Machine-learning estimates, not calculations

ML-HSE06 gives Cl substituting for C with the P_C substitutional defect as its nearest neighbour in diamond (remark: shallow levels aren't counted) a transition level above valence band (0/-1) of 3.36 eV.
ML-estimated HSE06 predicts that Se on O's site next to interstitial C in bixbyite In2O3 (remark: shallow levels aren't counted) has a position of the +6/+4 level above the VBM of 0.28 eV.
ML-estimated HSE06 gives a nearest-neighbor pair of Ni on the Ga site and an Ag_Ga substitution in β-Ga2O3 (remark: shallow levels aren't counted) a transition level above valence band (+1/0) of 1.06 eV.
ML-HSE06 predicts that Al on Si's site next to Ge on Si's site in 3C-SiC (remark: shallow levels aren't counted) has a (0/-1) level measured from the valence band maximum of 0.26 eV.
ML-predicted HSE06 gives one In atom in place of a host Ga atom immediately neighbouring interstitial Fe in zinc-blende GaAs (remark: shallow levels aren't counted) a +1/0 level relative to the VBM of 0.76 eV.
ML-estimated HSE06 predicts that a single N atom replacing O as a nearest neighbour of Co at an interstitial site in rutile GeO2 (remark: shallow levels aren't counted) has a transition level for +3/+2 relative to the VBM of 0.27 eV.
ML-estimated HSE06 gives interstitial H next to interstitial Li in quartz (SiO2) [P3221] (remark: shallow levels aren't counted) a +2/0 thermodynamic level (from VBM) of 3.59 eV.
ML-HSE06 predicts that the 1NN complex of the Bi-on-Si substitution with the Pd-on-Si substitution in silicon (remark: shallow levels aren't counted) has a 0/-1 ionization level above the VBM of 0.88 eV.
ML-predicted HSE06 predicts that Ca substituting for Si in the first coordination shell of the Si monovacancy in Si2N2O [Cmc21] (remark: shallow levels aren't counted) has a location of ε(+2/+1) above the valence band edge of 0.17 eV.
ML-HSE06 gives Ga on N's site next to interstitial H in bulk hexagonal BN (remark: shallow levels aren't counted) a thermodynamic +2/+1 level above the valence band of 0.63 eV.
ML-HSE06 gives the Ta_Ga-H_i complex in crystalline InGaZnO4, with Ga and Zn ordered in rows (remark: shallow levels aren't counted) a transition level above valence band (+3/+1) of 2.92 eV.
ML-HSE06 predicts that the Lu_Al-V_N pair in wurtzite AlN (remark: shallow levels aren't counted) has a E(+1/0) − E_VBM of 3.69 eV.
ML-predicted HSE06 predicts that an O_S substitution paired with a Zn_Mo substitution in bulk 2H-MoS2 (remark: shallow levels aren't counted) has a transition level above valence band (-1/-2) of 0.66 eV.
ML-HSE06 gives arsenic on the oxygen site paired with a missing oxygen atom in baddeleyite (ZrO2) (remark: shallow levels aren't counted) a +3/+1 charge-state transition energy above the VBM of 2.09 eV.
ML-predicted HSE06 predicts that Si substituting for N as a nearest neighbour of In on the Si sublattice in β-Si3N4 (remark: shallow levels aren't counted) has a +2/+1 level, VBM-referenced of 1.57 eV.
ML-HSE06 gives a single Co interstitial as a nearest neighbour of F at a site normally held by O in alpha-Al2O3 [R-3c] (remark: shallow levels aren't counted) a thermodynamic +1/0 level above the valence band of 6.25 eV.